Predictions of a model fitted to DFT for materials that may not exist (not first-principles results):

Within ML-DFT (r2SCAN), Bi3Ir on an a-ZrO2 substrate (remark: a learned potential made the glass; this method failed a lab check) is found to have an effective gate work function φ_m,eff of 4.30 eV.
Within ML-DFT (r2SCAN), BaIr on amorphous SiO2 (remark: a learned potential made the glass; this method failed a lab check) is found to have an effective gate work function φ_m,eff of 2.83 eV.
NiRh on an a-ZrO2 substrate was studied in ML-DFT (r2SCAN) (remark: a learned potential made the glass; this method failed a lab check), where its effective gate work function φ_m,eff equals 4.60 eV.
crystalline IrLa on an a-ZrO2 substrate, with 2 interfacial O atoms per nm² was studied in ML-DFT (r2SCAN) (remark: a learned potential made the glass; this method failed a lab check), where its effective gate work function φ_m,eff equals 3.48 eV.
WIn on amorphous Al2O3 was studied in ML-DFT (r2SCAN) (remark: a learned potential made the glass; this method failed a lab check), where its effective gate work function φ_m,eff equals 4.16 eV.
Hf3Y on an a-HfSiO4 substrate was studied in ML-DFT (r2SCAN) (remark: a learned potential made the glass; this method failed a lab check), where its effective gate work function φ_m,eff equals 3.74 eV.
Pt3Sb on an a-HfSiO4 substrate was studied in ML-DFT (r2SCAN) (remark: a learned potential made the glass; this method failed a lab check), where its effective gate work function φ_m,eff equals 5.11 eV.
MnPt on amorphous Al2O3 with 2 O/nm² between them was studied in ML-DFT (r2SCAN) (remark: a learned potential made the glass; this method failed a lab check), where its effective gate work function φ_m,eff equals 5.13 eV.